Surrogate-model predictions

1. zinc-blende ZnS, Al interstitial migration, -1 charge state: ML-predicted r²SCAN migration barrier 1.04 eV
2. hcp Ti, V_Ti-mediated Mn_Ti diffusion: surrogate r²SCAN migration barrier 0.71 eV
3. corundum Al₂O₃, Fe interstitial migration, neutral: surrogate HSE06 migration barrier 1.95 eV
4. CdTe, S interstitial migration, -2 charge state: estimated HSE06 migration barrier 1.1 eV
5. BAs in F-43m, vanadium migration by the interstitial mechanism, zinc-blende, charge 0: estimated HSE06 migration barrier 2.56 eV
6. tetragonal ZrO₂, V_Zr-mediated B_Zr diffusion, -5 charge state: ML-estimated r²SCAN migration barrier 2.28 eV
7. 4H-SiC, Re interstitial migration, +2 charge state: ML-predicted HSE06 migration barrier 2.77 eV
8. GeO2 in P3121, vanadium migration by the interstitial mechanism, α-quartz, charge +1: ML-predicted r²SCAN migration barrier 1.08 eV
9. garnet Y₃Al₅O₁₂, Ge interstitial migration, neutral: estimated r²SCAN migration barrier 0.58 eV
10. polar orthorhombic HfO₂, W interstitial migration, +4 charge state: surrogate HSE06 migration barrier 2.93 eV
11. InP, S interstitial migration, -2 charge state: ML-r²SCAN migration barrier 1.12 eV
12. zinc-blende BN, Co interstitial migration, neutral: estimated r²SCAN migration barrier 0.98 eV